According to an ML model of a dielectric-dependent hybrid + spin-orbit coupling, a BaTi0.75Sn0.25O3/SrSnO3 heterostructure (substrate: Ba0.5Sr0.5TiO3(001)) (remark: this method failed a lab check) has an electron barrier from the first layer into the second of 0.4 eV.
At the ML-r2SCAN+rVV10 with HSE06 band edges level, the TaS2–1L ZrNCl interface (remark: this method failed a lab check) shows an electron barrier of 1.5 eV.
According to ML-r2SCAN+rVV10, C14H13CuN3OS in P-1 has a hole mass of 13 m_e.
At the ML-r2SCAN+U level, a neutral Bi vacancy in CoBiBaO4 in P-1, no. 2 (bismuth-rich environment) shows a defect formation energy of 4.6 eV.
According to ML-r2SCAN and r2SCAN+rVV10, VMn2S3 in R-3m, no. 166 has an electronic permittivity of 9.
At the ML-r2SCAN+rVV10 with HSE06 band edges level, TiO2 (110) [P42/mnm] grown on BaPdS2 (110) shows a valence offset (film less substrate) of -2.6 eV.
According to ML-r2SCAN, Sn6Rh4Mn(112) in I-42m, no. 121 has a work function of 4.4 eV.
According to ML-r2SCAN+U+rVV10, TcCaO4F in P-1, no. 2 has a hole mass of 11 m_e.